Machine-learning estimates, not calculations

Crystal & Space group & Case & Theory & Remark & Result \\
\hline
C & Fd-3m & gallium–silicon defect pair (GaC–SiC) & surrogate hybrid DFT (HSE06) & - & E_b (Fermi level at the conduction band minimum, > 0 is attractive) -2.82 eV \\
beta-Si3N4 & - & beryllium–phosphorus defect pair (BeSi–PSi) & ML-hybrid DFT (HSE06) & - & E_b (Be_Si^2- + P_Si^1+ ⇌ (Be_Si–P_Si)^1-, > 0 is attractive) 1.48 eV \\
wurtzite GaN & P63mc & P on N's site next to interstitial vanadium (V, which isn't a vacancy) & surrogate hybrid DFT (HSE06) & shallow levels aren't counted & double donor level (2+/1+) above E_v 2.08 eV \\
2H-WS2 & - & magnesium–vacancy defect pair (MgW–VS) & surrogate hybrid DFT (HSE06) & shallow levels aren't counted & acceptor level (0/1−) above E_v 0.67 eV \\
orthorhombic NiSi & - & V_Si-mediated Pt_Si diffusion & ML-estimated DFT (r2SCAN) & - & migration barrier 1.8 eV \\
CaF2 & Fm-3m & interstitial Li next to interstitial O & ML-hybrid DFT (HSE06) & - & E_b (Li_i^1+ + O_i^1- ⇌ (Li_i–O_i)^0, > 0 is attractive) 0.86 eV \\
theta-Al2O3 & - & arsenic–lanthanum defect pair (AsO–LaAl) & estimated hybrid DFT (HSE06) & shallow levels aren't counted & transition level (4+/3+) above E_v 0.37 eV \\
garnet Y3Al5O12 & - & hafnium diffusing interstitially, q=+2 & ML-hybrid DFT (HSE06) & - & migration barrier 1.55 eV \\
diamond cubic Si & - & ruthenium–cobalt defect pair (Ru_Si–Co_i) & surrogate hybrid DFT (HSE06) & - & E_b (Ru_Si^0 + Co_i^1+ ⇌ (Ru_Si–Co_i)^1+, > 0 is attractive) 0.52 eV \\
WC-type TaN & - & V_N-mediated Al_N diffusion & ML-DFT (r2SCAN) & - & migration barrier 5.03 eV \\
Cu2O & Pn-3m & C on Cu's site next to Ga on Cu's site & ML-hybrid DFT (HSE06) & shallow levels aren't counted & donor level (1+/0) above E_v 1.4 eV \\
beta-Ga2O3 & - & hafnium–carbon defect pair (Hf_Ga–C_i) & ML-estimated hybrid DFT (HSE06) & - & E_b (Hf_Ga^1+ + C_i^1+ ⇌ (Hf_Ga–C_i)^2+, > 0 is attractive) -0.48 eV \\
rutile GeO2 & - & V_Ge-mediated Sr_Ge diffusion, q=-6 & ML-predicted DFT (r2SCAN) & - & migration barrier 2.65 eV \\
h-BN & - & Cu on B's site next to interstitial H & ML-predicted hybrid DFT (HSE06) & - & E_b (neutral pair from neutral constituents, > 0 is attractive) 4.89 eV \\
m-ZrO2 & - & tantalum–tantalum defect pair (TaZr–TaZr) & ML-predicted hybrid DFT (HSE06) & - & E_b (Ta_Zr^0 + Ta_Zr^0 ⇌ (Ta_Zr–Ta_Zr)^0, > 0 is attractive) 0.16 eV \\
anatase (TiO2) & - & fluorine–carbon defect pair (F_O–C_i) & ML-hybrid DFT (HSE06) & - & E_b (F_O^1+ + C_i^0 ⇌ (F_O–C_i)^1+, > 0 is attractive) 0.2 eV \\
m-HfO2 & - & copper–manganese defect pair (Cu_i–Mn_i) & ML-hybrid DFT (HSE06) & shallow levels aren't counted & transition level (5+/4+) above E_v 1.49 eV \\
wurtzite AlN & - & iron–gallium defect pair (FeAl–GaAl) & ML-estimated hybrid DFT (HSE06) & shallow levels aren't counted & acceptor level (0/1−) below E_c 2.21 eV \\
InGaZnO4 & P2/m & beryllium–nitrogen defect pair (BeGa–NO), an ordered alloy & ML-predicted hybrid DFT (HSE06) & - & E_b (Be_Ga^1- + N_O^0 ⇌ (Be_Ga–N_O)^1-, > 0 is attractive) -0.06 eV \\
4H-SiC & - & manganese diffusing interstitially, q=+3 & ML-predicted DFT (r2SCAN) & - & migration barrier 2.82 eV \\
sinoite (Si2N2O) & - & scandium–vacancy defect pair (ScSi–VO) & ML-estimated hybrid DFT (HSE06) & shallow levels aren't counted & transition level (1+/1−) above E_v 2.44 eV \\
wurtzite ZnO & P63mc & copper–copper defect pair (CuZn–CuZn) & surrogate hybrid DFT (HSE06) & shallow levels aren't counted & acceptor level (0/1−) above E_v 2.5 eV \\
ordered Hf0.5Zr0.5O2 & Pc & magnesium–vacancy defect pair (MgHf–VHf), an ordered alloy & estimated hybrid DFT (HSE06) & - & E_b (Mg_Hf^2- + V_Hf^0 ⇌ (Mg_Hf–V_Hf)^2-, > 0 is attractive) 0.75 eV \\
tetragonal SrTiO3 & I4/mcm & molybdenum–phosphorus defect pair (MoTi–PSr) & ML-estimated hybrid DFT (HSE06) & - & E_b (Mo_Ti^2+ + P_Sr^1+ ⇌ (Mo_Ti–P_Sr)^3+, > 0 is attractive) 0.28 eV \\